Machine-learning estimates, not calculations

{"compound": "baddeleyite-type hafnia", "system": "Si-on-O substitution neighboring a Sr-on-Hf substitution", "method": "ML-estimated HSE06 hybrid DFT", "binding energy (positive = bound) for Si_O^{+} + Sr_Hf^{2-} -> (Si_O-Sr_Hf)^{-} [eV]": 1.37}
{"compound": "theta-aluminum oxide", "space_group": "No. 12", "system": "Sr-on-Al substitution neighboring a Zn-on-Al substitution", "method": "estimated HSE06 hybrid DFT", "binding energy (positive = bound) for Sr_Al^{-} + Zn_Al^{-} -> (Sr_Al-Zn_Al)^{2-} [eV]": -0.43}